PdTi₃Se₆ [#148] / ML-r2SCAN / plasma frequency: 1.9 eV
Mg₉Sn₄N [#87] / ML-r2SCAN / plasma frequency: 3.2 eV
Sc₄Mn₂P₃C₃ [#167] / ML-r2SCAN / plasma frequency: 1.8 eV
In₂Ga₇ [#162] / ML-r2SCAN / plasma frequency: 9.0 eV
Pd₃Sn₂Se₂ [#166] / ML-r2SCAN / plasma frequency: 3.0 eV
Sc₄MnAl₃ [#166] / ML-r2SCAN / plasma frequency: 3.2 eV
TiAsSn [P63mc] / ML-r2SCAN / plasma frequency: 3.5 eV
Ca₂Ni₃Cu [#166] / ML-r2SCAN / plasma frequency: 3.7 eV
La₃Ga₂SiRh₆ [#65] / ML-r2SCAN / plasma frequency: 3.2 eV
Ta6Ni3PoMoPd4 [I4mm] / ML-r2SCAN / plasma frequency: 3.2 eV
HfPt₄Ni₃ [#139] / ML-r2SCAN / plasma frequency: 3.5 eV
BaPd6Bi12 [R-3m] / ML-r2SCAN / plasma frequency: 3.2 eV
Sc₃HfBi₄ [#65] / ML-r2SCAN+rVV10 / plasma frequency: 3.5 eV
Sb₄Pd₄PtRh₇ [#123] / ML-r2SCAN, from the Fermi surface / ⟨ħω_p⟩: 3.0 eV
ErP [Cmcm] / ML-r2SCAN / plasma frequency: 1.7 eV
MgTi₈In₅Pd₆Pb₂ [#65] / ML-r2SCAN / plasma frequency: 2.2 eV